Machine-learning estimates, not calculations

When a Te–vacancy defect pair (Te$_{O}$–V$_{O}$) in ferroelectric orthorhombic HfO$_{2}$ is calculated with ML-estimated HSE06 (remark: shallow levels aren't counted), the (4+/2+) charge transition level above the VBM is 1.54 eV.
When a Be–Cu defect pair (Be$_{i}$–Cu$_{i}$) in HfSiO$_{4}$ in I4$_{1}$/amd is calculated with ML-HSE06, the association energy for (Be$_{i}$–Cu$_{i}$)$^{3+}$ formed from Be$_{i}^{2+}$ + Cu$_{i}^{+}$ (positive = bound) is -0.48 eV.